At the ML-r2SCAN level, a Ti contact to InAlAs2 (001) shows a specific interfacial energy of -0.72 J/m2.
According to ML-r2SCAN+rVV10, F-43m BeTe (100) covered by P4_2/mmc PtS (100), lattice match 2 (remark: this method failed a lab check) has an ideal work of separation of 1.62 J/m2.
At the ML-r2SCAN+rVV10 with HSE06 band edges level, I4_1/a BaMoO4 (001) covered by Pm-3m Ti3AlC (100), lattice match 2 (remark: this method failed a lab check) shows an E_c − E_F at the interface of 0.72 eV.
At the ML-r2SCAN+rVV10 level, monoclinic CsRbVS3 [C2/m] shows a heat of formation of -1.40 eV/atom.
According to ML-r2SCAN, rhombohedral Cd3InAlO6 [R3m] has a hole effective mass m_h* of 2.51 mₑ.
According to ML-HSE06 + spin-orbit coupling, AlAs0.8125P0.1875/GaAs0.375P0.625 on GaSb(001) (remark: this method failed a lab check) has a conduction-band edge of the second layer above that of the first layer of -0.22 eV.
At the ML-r2SCAN level, Hf0.63Zr0.25Si0.12O2 glass (remark: a learned potential made the glass) shows a static dielectric constant of 18.0.
According to ML-r2SCAN, orthorhombic calcium scandate (CaSc2O4) [Imma] has a hole effective mass m_h* of 2.07 mₑ.
At the ML-HSE06 + spin-orbit coupling level, the junction between In0.0625Ga0.9375As0.8125Sb0.1875 and AlGaAs (Al fraction 0.6875) on a (001) ZnS0.25Te0.75 substrate (remark: this method failed a lab check) shows a valence-band edge of the first layer above that of the second layer of 0.50 eV.
According to ML-r2SCAN, Hf2ZrOs3Ir3Al3 [P3m1] has a B_0 of 238 GPa.
According to ML-r2SCAN, rhombohedral Mg6Zn17Au5 [R3m] has an unscreened plasma frequency ω_p from the r²SCAN functional of 4.47 eV.
At the ML-r2SCAN+rVV10 level, triclinic C4H14F2N2O10Ru2U2 [P-1] shows a hole effective mass m_h* of 17.1 mₑ.
According to ML-r2SCAN, ScNi2 on InAlAs2(110) has a specific interfacial energy of 0.28 J/m2.
According to ML-r2SCAN+rVV10, neutral V_S in monoclinic Ca2Bi2H10C12S5O4 [C2/m] (S-rich limit) has a defect formation energy of 1.76 eV.
According to ML-HSE06, the (110) surface plane of tetragonal zirconium titanate (ZrTiO4) [I4_1/a] (from the bulk band edges) has an ionization potential of 8.30 eV.
According to ML-r2SCAN, the (110) surface plane of tetragonal GeSiSe4 [I-4] has a surface energy γ of 0.47 J/m2.
At the ML-r2SCAN+U level, orthorhombic K2ZnO2 [Cmc2_1] shows a total (electronic + ionic) dielectric constant of 8.6.
According to ML-r2SCAN, monoclinic BaBeS2 [Cm] has a hole effective mass m_h* of 0.87 mₑ.
At the ML-r2SCAN, quasi-harmonic to first order level, monoclinic Ca3GaSi4BPd6 [Cm] shows an average linear CTE at 300 K (r2SCAN) of 12.5 ppm/°C.
At the ML-r2SCAN with HSE06's shift level, Si0.31As0.36Se0.33 glass (remark: a learned potential made the glass; this method failed a lab check) shows a predicted optical band gap (Tauc) of 1.72 eV.
According to ML-r2SCAN, the (001) surface plane of orthorhombic BaPd5Al3 [Cmcm] has a workfunction of 2.94 eV.
At the ML-r2SCAN+rVV10 level, amorphous As23Si62Se15 (remark: a learned potential made the glass) shows a density of 3.46 g cm⁻³.
According to ML-r2SCAN+U, the (110) surface plane of orthorhombic AgNiFeSnO5 [Pmn2_1] has an ionization potential of 5.43 eV.
At the ML-r2SCAN+rVV10 with HSE06 band edges level, F-43m ZnSe (100) covered by P6_3/mmc Zr2InN (0001) (remark: this method failed a lab check) shows an E_c − E_F at the interface of 0.90 eV.